Values estimated by a neural network for possibly hypothetical materials (not first-principles results):

Sc3AlBr3 (space group Pm-3m, #221); ML-r2SCAN+rVV10; formation energy -1.25 eV/atom
amorphous Ta–Si–O–N (27.2 at.% Ta, 5.6 at.% Si, 43.7 at.% O and 23.5 at.% N); ML-DFT-r2SCAN (remark: a learned potential made the glass); formation energy -2.16 eV/atom
(01-12) NbCr2C2 surface (space group P-3m1, #164); ML-DFT-r2SCAN; surface energy 1.90 J/m2
amorphous As52Ge19Se29; ML-DFT-r2SCAN (remark: a learned potential made the glass); static dielectric constant 13.6
Gd6Si3MoO18 (space group P1, #1); ML-DFT-r2SCAN; bulk modulus 120 GPa
crystalline N3Al/Al2O3 stack, with 4.5 O/nm² at the interface; ML-DFT-r2SCAN (remark: a learned potential made the glass; this method failed a lab check); effective work function 4.81 eV
β-BaZrF6, substitutional O on the F site; ML-r2SCAN with HSE06 band edges (remark: further charges may be stable); transition level above valence band (+1/0) 2.33 eV
WP2 on AlGaN2 (10-10); ML-r2SCAN with HSE06 band edges (remark: this method failed a lab check); electron barrier 1.31 eV
InBrCl2 (space group Fddd); ML-r2SCAN+rVV10; estimated band gap 3.43 eV
MgTb2NiO5 (space group Immm), (103) surface; an ML model of the study of adsorption in HSE06+D4 (starting from r2SCAN's structures); adsorption energy of H by HSE06+D4 -0.63 eV
BaGa2Sb2O7 (space group C2, #5); ML-GW (G₀W₀@r2SCAN); estimated band gap 5.32 eV
Mg11InSn4Pd9Rh4 (space group P4/mmm, #123); ML-DFT-r2SCAN; plasma frequency 5.00 eV
HfV4B2 (space group Cmmm, #65); ML-DFT-r2SCAN (remark: without LO-TO splitting); highest zone-center phonon 647 cm-1
Sc7Ti2Te2 (space group Imm2); ML-DFT-r2SCAN; formation energy -0.45 eV/atom
(01-1) CsRuClO6 surface (space group P-1, #2); ML-r2SCAN+rVV10; ionization potential 5.63 eV
Li on ZnTe(001); ML-DFT-r2SCAN; interface energy -3.42 J/m²
RbNa4Ca4V4O16F (space group I-4, #82); ML-r2SCAN, quasi-harmonic to first order; mean linear thermal expansion at 300 K by r2SCAN 17.1 10⁻⁶/K
Sr2ZnSe4Si3 (space group P-62m, #189); ML-DFT-r2SCAN; bulk modulus 49.4 GPa
Zn2Sb2O7 (space group P21, #4); ML-r2SCAN, quasi-harmonic to first order; mean linear thermal expansion at 300 K by r2SCAN 5.8 10⁻⁶/K
Ca2Mg4C3N6Cl6 (space group P-1, #2); ML-DFT-HSE06; estimated band gap 5.78 eV
V3TaC4 (space group P-6m2, #187); ML-DFT-r2SCAN; resistivity at 300 K 33.6 μΩ cm
(110) Hf9Bi3TeS9 surface (space group P4mm, #99); ML-RPBE; adsorption energy of H by RPBE -0.46 eV
Ba3Te3P6N8O3 (space group Cm, #8), evaluated at temperature T = 300 K; ML-DFT-r2SCAN; isotopically pure lattice thermal conductivity 2.96 W/(m K)
Rb2PtBr3F (space group Amm2, #38); ML-r2SCAN+rVV10; hole mass 5.1 m_e